Surrogate-model predictions

{"formula": "orthorhombic disilicon dinitride oxide", "case": "migration of the chromium interstitial, +3 charge state", "xc": "estimated HSE", "migration barrier [eV]": 0.69}
{"formula": "BAs", "sg": "F-43m", "case": "Au migration by the interstitial mechanism, zinc-blende, charge +1", "xc": "ML-estimated r²SCAN", "migration barrier [eV]": 1.15}
{"formula": "SiGe", "sg": "F-43m", "case": "Al migration by the interstitial mechanism, ordered zinc-blende, charge 0", "xc": "estimated HSE", "migration barrier [eV]": 1.44}
{"formula": "3C-silicon carbide", "case": "migration of the nitrogen interstitial, -1 charge state", "xc": "ML-predicted r²SCAN", "migration barrier [eV]": 2.1}
{"formula": "rhombohedral lithium tantalate", "case": "migration of the manganese interstitial, +3 charge state", "xc": "ML-HSE", "migration barrier [eV]": 1.8}
{"formula": "rhombohedral LAO", "case": "migration of the tantalum interstitial, +5 charge state", "xc": "estimated r²SCAN", "migration barrier [eV]": 3.41}
{"formula": "rock salt magnesium oxide", "case": "migration of the tin interstitial, neutral", "xc": "ML-HSE", "migration barrier [eV]": 0.56}
{"formula": "Al2O3", "sg": "C2/m", "case": "Cu migration by the interstitial mechanism, θ-phase, charge +2", "xc": "estimated r²SCAN", "migration barrier [eV]": 0.32}